Surrogate-model predictions

According to ML-estimated r²SCAN+rVV10, hexagonal C (0001) on a V6C5 (0001) substrate has an interface separation energy of 0.38 J/m².